# Surrogate-model predictions for known or invented materials

We ran ML-r2SCAN+U+rVV10 on tetragonal Ba3VO4 [I4/mcm, tetragonal] and found that its formation energy is -2.71 eV per atom. When triclinic C10H11N3As4 [P-1, triclinic] is calculated with ML-r2SCAN+rVV10, the formation energy is 0.04 eV per atom. We ran ML-r2SCANh on hexagonal NaAgIn2O4 [P63/mmc, hexagonal] and found that its formation energy is -1.54 eV per atom. We ran ML-r2SCAN on monoclinic Mn2Zn6As [C2/m, monoclinic] and found that its formation energy is -0.06 eV per atom. When trigonal CsLi2LaBi2 [P-3m1, trigonal] is calculated with ML-r2SCAN+rVV10, the formation energy is -0.86 eV per atom. When Sr2LaAl2Sb4 [P4/nmm] is calculated with ML-r2SCAN+rVV10, the formation energy is -0.85 eV per atom. We ran ML-r2SCAN on TaRhIr2 [P4/mmm] and found that its formation energy is -0.72 eV per atom. We ran ML-r2SCAN on monoclinic MoPdPt4 [C2/m, monoclinic] and found that its formation energy is -0.22 eV per atom. We ran ML-r2SCAN on hexagonal W3Ir3C2 [P-6m2, hexagonal] and found that its formation energy is -0.11 eV per atom. We ran ML-r2SCAN on Zr3Ir3SiSb2 [P-62m] and found that its formation energy is -0.89 eV per atom. When trigonal Ti3Pd4Al2 [P-3m1, trigonal] is calculated with ML-r2SCAN, the formation energy is -0.66 eV per atom. When trigonal HgRbSeCl [P3m1, trigonal] is calculated with ML-r2SCAN+rVV10, the formation energy is -1.13 eV per atom. When Y2CuAuSe2 [P-6m2] is calculated with ML-r2SCAN+rVV10, the formation energy is -1.31 eV per atom. When triclinic C8H12ClIO6 [P-1, triclinic] is calculated with ML-r2SCAN+rVV10, the formation energy is -0.38 eV per atom. We ran ML-r2SCAN+U+rVV10 on trigonal Ni7RhO16 [P-3m1, trigonal] and found that its formation energy is -0.67 eV per atom. We ran ML-r2SCAN+rVV10 on rhombohedral CaSc4SnSe8 [R3m, rhombohedral] and found that its formation energy is -1.71 eV per atom. We ran ML-r2SCAN on tetragonal Mg2HgZnSe4 [I-42m, tetragonal] and found that its formation energy is -1.00 eV per atom. We ran ML-HSE06 on Ag24MnO13(O2) [P-1] and found that its formation energy is -0.21 eV per atom. When monoclinic C16H26FeS2Si2 [Cc, monoclinic] is calculated with ML-r2SCAN+rVV10, the formation energy is -0.10 eV per atom. We ran ML-r2SCAN+U on trigonal La3ZnFe2O9 [P-3m1, trigonal] and found that its formation energy is -2.74 eV per atom. When K2Na2IrO4 [P21/c] is calculated with ML-HSE06, the formation energy is -1.29 eV per atom. We ran ML-r2SCAN on orthorhombic Sb5Al6 [Immm, orthorhombic] and found that its formation energy is -0.05 eV per atom. We ran ML-r2SCAN on SePt8 [I4/mmm] and found that its formation energy is 0.06 eV per atom. We ran ML-r2SCAN on Na7LiPb4O12 [P63/mcm] and found that its formation energy is -1.43 eV per atom.